# Output of a DFT surrogate for materials that may not exist

[ML-DFT-r2SCAN] Zr4TiFe8Mo2Se3 (space group P63mc): R(633 nm) = 55.2 %
[ML-DFT-r2SCAN] La2Dy3Ge4 (space group P21/c): Fermi-level density of states = 0.535 per eV per atom
[ML-DFT-r2SCAN] Ba2Sr3LaGa8Ge4 (space group P6/mmm, No. 191): R(450 nm) = 47.0 %
[ML-r2SCAN+rVV10 shifted to the HSE06 gap] WGe3Se2S6 (space group Cm, No. 8): predicted absorption onset relative to the band gap = 0.493 eV